Machine-learning estimates, not calculations

formula	symmetry	system	theory	remark	result
diamond	-	extra, interstitial Ni atom beside an Al_C substitution	ML-predicted HSE06	-	binding energy in the neutral charge state 3.29 eV
zinc-blende BAs	-	K on the B sublattice next to the Nb_B substitutional defect	ML-predicted HSE06	shallow levels aren't counted	transition level below conduction band (-1/-2) 0.08 eV
SnO	-	Ba interstitial, q = +2, tetragonal	estimated r2SCAN	-	migration barrier 0.8 eV
silicon	-	interstitial C atom paired with a single Mn interstitial at nearest-neighbour distance	ML-estimated HSE06	-	binding energy (positive if they attract) (C_i(-1) + Mn_i(0) → C_i–Mn_i(-1)) 2.23 eV
monoclinic HfO2	-	+1 state of the interstitial Re atom	estimated r2SCAN	-	hopping barrier for long-range diffusion 3.15 eV
sinoite (Si2N2O)	-	C on O's site next to interstitial Na	ML-HSE06	-	energy released by the reaction C_O(-2) + Na_i(+1) → C_O–Na_i(-1) 2.37 eV
rock-salt MgO	-	Sb on Mg moving with a neighbouring V_Mg carrying total charge -1	surrogate HSE06	-	long-range migration barrier 2.76 eV
cubic BN	-	complex of the H_i defect and substitutional Se on the N site at nearest-neighbour separation	ML-HSE06	shallow levels aren't counted	+2/0 level below the conduction band minimum 2.94 eV
4H-SiC	-	Se on the Si site next to a Sn_C substitution	estimated HSE06	-	binding energy of the complex formed via Se_Si(+1) + Sn_C(0) → Se_Si–Sn_C(+1) 0.68 eV
zinc-blende GaP	-	Sn occupying one Ga site as a nearest neighbour of C on the Ga sublattice	ML-HSE06	-	pair binding energy for a Fermi level at the conduction band's bottom 0.68 eV
hexagonal GaN	-	nearest-neighbour configuration of Ca occupying one Ga site and Y at a site normally held by Ga	estimated HSE06	-	binding energy (positive if they attract) (Ca_Ga(-1) + Y_Ga(0) → Ca_Ga–Y_Ga(-1)) -0.07 eV
InGaZnO4	P2/m	Sc on Ga's site next to a vacancy of Zn, an ordered alloy	estimated HSE06	-	binding energy (positive if they attract) (between neutral defects) 0.11 eV
β-Si3N4	P63/m	Sc at a site normally held by Si with In on the Si sublattice as its nearest neighbour	ML-estimated HSE06	-	binding energy (positive if they attract) (In_Si(-1) + Sc_Si(0) → In_Si–Sc_Si(-1)) 0.16 eV
theta-Al2O3	-	magnesium on the aluminum site next to an iron atom at an interstitial site	ML-HSE06	shallow levels aren't counted	position of the +1/0 level above the VBM 2.66 eV
SnO2	P42/mnm	Sn-site Ba with an adjacent Sn vacancy [-6], rutile	ML-r2SCAN	-	migration barrier 2.93 eV
zinc-blende InP	F-43m	P in place of one In atom beside As substituting for In	surrogate HSE06	shallow levels aren't counted	+2/+1 level, VBM-referenced 0.94 eV